Approximate values from a learned model for real and hypothetical materials

We ran ML-r2SCAN on amorphous Te40In26Zr18Ga16 oxide (remark: a learned potential made the glass) and found that its static dielectric constant is 16.6.